Estimated by a model fitted to DFT

| compound | space group | case | functional | remark | result |
|---|---|---|---|---|---|
| CdTe | - | N–vacancy pair moving on the Te sublattice, 1+ charge state | ML-r2SCAN | - | migration barrier 1.49 eV |
| monoclinic ZrO₂ | - | Zn(Zr)–C(O) pair | ML-estimated HSE06 | - | binding energy (positive if they attract) (C_O(+3) + Zn_Zr(-2) → C_O–Zn_Zr(+1)) 2.82 eV |
| sapphire (Al₂O₃) | - | V(Al)–Be(Al) pair | ML-predicted HSE06 | shallow levels aren't counted | transition level above valence band (+1/0) 1.11 eV |
| cubic Y₂O₃ | Ia3̄ | Si(Y)–Be(Y) pair | ML-HSE06 | shallow levels aren't counted | transition level above valence band (0/-2) 4.84 eV |
| C | Fd3̄m | Kᵢ–N(C) pair | estimated HSE06 | shallow levels aren't counted | transition level above valence band (+1/0) 2.76 eV |
| GaN | - | pair made of a vanadium interstitial defect and a Cl-for-N substitution | surrogate HSE06 | - | binding energy (positive if they attract) (Cl_N(+2) + vanadium_i(+2) → Cl_N–vanadium_i(+4)) -1.75 eV |
| GaAs | - | In(Ga)–As(Ga) pair | ML-estimated HSE06 | - | binding energy (positive if they attract) (Fermi level at mid-gap) 0.03 eV |
| HfO2 | P21/c | P migration by the vacancy mechanism, monoclinic, on O's site, paired with a vacancy of O, charge -1 | surrogate r2SCAN | - | migration barrier 3.1 eV |
| BAs | F-43m | Pd migration by the interstitial mechanism, zinc-blende, charge +1 | ML-r2SCAN | - | migration barrier 1.01 eV |
| tetragonal SrTiO₃ | I4/mcm | V(O)–C(Ti) pair | ML-HSE06 | shallow levels aren't counted | transition level above valence band (+2/0) 3.29 eV |
| 2H-MoS2 | P63/mmc | La on Mo's site next to interstitial Cu | ML-predicted HSE06 | - | binding energy (positive if they attract) (La_Mo(-1) + Cu_i(+1) → La_Mo–Cu_i(0)) 0.6 eV |
| Rh | Fm-3m | Re migration by the vacancy mechanism, fcc, on Rh's site, paired with a vacancy of Rh | surrogate r2SCAN | - | migration barrier 2.03 eV |
| zinc-blende AlAs | F-43m | W on Al's site next to interstitial H | ML-predicted HSE06 | - | binding energy (positive if they attract) (Fermi level at mid-gap) 1.04 eV |
| α-quartz SiO₂ | - | Nᵢ–Se(O) pair | ML-HSE06 | - | binding energy (positive if they attract) (Fermi level at the conduction band's bottom) 0.24 eV |
| GaP | - | V(P)–Sc(Ga) pair | surrogate HSE06 | - | binding energy (positive if they attract) (Sc_Ga(0) + v_P(+1) → Sc_Ga–v_P(+1)) 0.51 eV |
| cubic In₂O₃ | - | Si(O)–Cl(O) pair | estimated HSE06 | shallow levels aren't counted | transition level above valence band (+5/+3) 1.55 eV |